Estimated by a model fitted to DFT

| crystal | functional | remark | work of separation [J/m²] |
|---|---|---|---|
| Fm-3m ZrO2(110)/F-43m ScPdSb(110) junction | ML-r²SCAN+rVV10 | - | 1.72 |
| CuZn(110) on top of Si-terminated Mo3Si(110) | ML-r²SCAN+rVV10 | this method has passed no lab check, and failed one on pairs that react | 2.7 |
| P42/mnm IrO2(101)/Pm-3m TiIr3(100) junction | ML-r²SCAN+rVV10 | - | 4.66 |
| P41212 Ti5Si4(001) on C2/c LuNbO4(110) | ML-r²SCAN+rVV10 | this method failed a lab check: work of separation | 1.79 |